Q: What does ML-r²SCAN+rVV10 with HSE06 band edges give for tetragonal TaO2(100) on top of 6H SiC(0001)B (remark: this method failed a lab check)?
A: The Schottky barrier Φ_n is 1.00 eV.